formula; theory; Gibbs energy of GB segregation [eV]
Ir(F) alloy at 900 K; ML-r2SCAN; -1.46
Ti(Co) alloy at 700 K; ML-r2SCAN; -0.66
Cu(H) alloy at 800 K; ML-r2SCAN; -0.20
Cu(Li) alloy at 650 K; ML-r2SCAN; -0.24
Mo(Cd) alloy at 650 K; ML-r2SCAN; -1.00
Cu(Ca) alloy at 650 K; ML-r2SCAN; -1.36
Pt(Tl) alloy at 850 K; ML-r2SCAN; -0.42
Al(Sn) alloy at 500 K; ML-r2SCAN; -0.67
Cu(Br) alloy at 600 K; ML-r2SCAN; -1.13
Cu(Mg) alloy at 650 K; ML-r2SCAN; -0.46
Ti(Li) alloy at 500 K; ML-r2SCAN; -0.16
Ti(Mg) alloy at 850 K; ML-r2SCAN; -0.17
Mo(Os) alloy at 900 K; ML-r2SCAN; -0.85
Sr in Pd at 750 K; ML-r2SCAN; -1.02
Ni(Be) alloy at 400 K; ML-r2SCAN; -0.40
Ta(As) alloy at 650 K; ML-r2SCAN; -1.44
Mo(Sn) alloy at 650 K; ML-r2SCAN; -0.92
Pt(Br) alloy at 650 K; ML-r2SCAN; -0.98
I in Ru at 600 K; ML-r2SCAN; -1.44
Ti(Cl) alloy at 400 K; ML-r2SCAN; -0.43
In in Pt at 450 K; ML-r2SCAN; -0.20
Pt(Mg) alloy at 550 K; ML-r2SCAN; 0.02
Ni(Sb) alloy at 800 K; ML-r2SCAN; -0.72
Ge in Pd at 500 K; ML-r2SCAN; -0.61